Rough figures, taken from calculations and perturbed at random

formula & symmetry & system & method & remark & result \\
\hline
rutile germanium oxide & P42/mnm, no. 136 & As_Ge–V_O & approximate HSE & - & Eb for neutral defects (positive = bound) 2.14 eV \\
wurtzite AlN & P63mc & Zn on Al's site next to interstitial H & approximate HSE & - & (0/+) CTL above the VBM 0.45 eV \\
4H-carborundum & P63mc, no. 186 & Al_Si–P_Si & approximate HSE & - & Eb for neutral defects (positive = bound) 3.39 eV \\
monoclinic ZrO2 & P21/c & Ta on Zr's site next to a vacancy of Zr & approximate HSE & v_Zr can rearrange into a lower defect & Eb for (Ta_Zr-V_Zr)′′′ from Ta_Zr• + V_Zr′′′′ (positive = bound) 1.28 eV \\